Predictions of a model fitted to DFT for known or invented materials:

We ran ML-r2SCAN+rVV10 on the (100) surface of Al4PAs3 [P-43m] (from the bulk band edges) and found that its E_vac − E_VBM is 5.63 eV.
We ran ML-HSE06 on the (101) facet of SrGdO(LaO3) [Pnma] (from the bulk band edges) and found that its E_vac − E_VBM is 5.35 eV.
When the (011) surface of C15H18INO [P-1] (from the bulk band edges) is calculated with ML-r2SCAN, the E_vac − E_VBM is 5.31 eV.
We ran ML-r2SCAN on the (1-20) surface of Na6Nb2O7 [P-1] (from the bulk band edges) and found that its E_vac − E_VBM is 2.18 eV.
When CaMnZr2O6(02-21) surface [R3] (from the bulk band edges) is calculated with ML-r2SCAN+U, the E_vac − E_VBM is 5.24 eV.
When CsRbBeI4(100) surface [P21/m] (from the bulk band edges) is calculated with ML-r2SCAN+rVV10, the E_vac − E_VBM is 5.59 eV.
We ran ML-HSE06 on Na3TlCl6(10-11) surface [P-31c] (from the bulk band edges) and found that its E_vac − E_VBM is 8.34 eV.
When FeV(BO3)2(010) surface [P21/c] (from the bulk band edges) is calculated with ML-HSE06, the E_vac − E_VBM is 6.96 eV.
We ran ML-r2SCAN on Na2BaMg(VO4)2(0001) surface [P-3] (from the bulk band edges) and found that its E_vac − E_VBM is 6.18 eV.
We ran ML-HSE06 on Na2ZnBr4(010) surface [Pnma] (from the bulk band edges) and found that its E_vac − E_VBM is 7.70 eV.
We ran ML-HSE06 on Fe(C4H6N8)(N3)2(01-1) surface [P-1] (from the bulk band edges) and found that its E_vac − E_VBM is 5.87 eV.
We ran ML-HSE06 on CaPd(PO4)2(11-2) surface [C2/m] (from the bulk band edges) and found that its E_vac − E_VBM is 8.70 eV.
When magnesium germanium phosphide(001) surface [P-4m2] (from the bulk band edges) is calculated with ML-r2SCAN, the E_vac − E_VBM is 4.77 eV.
We ran ML-r2SCAN+U on the (210) surface of BaCo(SeO3)2 [Pnma] (from the bulk band edges) and found that its E_vac − E_VBM is 6.16 eV.
We ran ML-r2SCAN on the (130) surface of CaCd2O3 [Imm2] (from the bulk band edges) and found that its E_vac − E_VBM is 4.97 eV.
We ran ML-r2SCAN+rVV10 on Be2SSe(112) surface [P-4m2] (from the bulk band edges) and found that its E_vac − E_VBM is 6.29 eV.
We ran ML-HSE06 on Y2Mo4O15(100) surface [P21/c] (from the bulk band edges) and found that its E_vac − E_VBM is 9.50 eV.
When the (001) surface of TlSr2Al2F11 [I4/mmm] (from the bulk band edges) is calculated with ML-r2SCAN, the E_vac − E_VBM is 7.32 eV.
We ran ML-HSE06 on CsSbO2(10-11) surface [R-3m] (from the bulk band edges) and found that its E_vac − E_VBM is 4.11 eV.
We ran ML-r2SCAN+U on AlCrO3(10-11) surface [R-3] (from the bulk band edges) and found that its E_vac − E_VBM is 6.94 eV.
We ran ML-r2SCAN on ThScNbAsO8(1-11) surface [P-1] (from the bulk band edges) and found that its E_vac − E_VBM is 6.74 eV.
When Mg2BN2Br(10-110) surface [R-3m] (from the bulk band edges) is calculated with ML-r2SCAN, the E_vac − E_VBM is 5.78 eV.
We ran ML-HSE06 on the (101) surface of Mg5TeSe4 [I4] (from the bulk band edges) and found that its E_vac − E_VBM is 5.51 eV.
We ran ML-r2SCAN+U+rVV10 on Rb3Pb2CoF9(0001) surface [P-3m1] (from the bulk band edges) and found that its E_vac − E_VBM is 4.77 eV.
When Ca3SbN(010) surface [Pnma] (from the bulk band edges) is calculated with ML-r2SCAN+rVV10, the E_vac − E_VBM is 2.14 eV.
We ran ML-HSE06 on MnSn(PO4)2(010) surface [P21/m] (from the bulk band edges) and found that its E_vac − E_VBM is 7.92 eV.
We ran ML-r2SCAN on MgTa2MoO9(1-11) surface [P-1] (from the bulk band edges) and found that its E_vac − E_VBM is 8.26 eV.
We ran ML-HSE06 on the (110) surface of Rb2Fe2Br7 [P1] (from the bulk band edges) and found that its E_vac − E_VBM is 6.77 eV.
We ran ML-r2SCAN on strontium fluoride(001) surface [Pbcn] (from the bulk band edges) and found that its E_vac − E_VBM is 7.61 eV.
We ran ML-r2SCAN+rVV10 on Mg5P4(101) surface [Cmce] (from the bulk band edges) and found that its E_vac − E_VBM is 4.29 eV.
We ran ML-r2SCAN+rVV10 on palladium diselenide(11-1) surface [P21/c] (from the bulk band edges) and found that its E_vac − E_VBM is 5.36 eV.
When the (100) surface of CaAlGeN3 [P21] (from the bulk band edges) is calculated with ML-HSE06, the E_vac − E_VBM is 4.68 eV.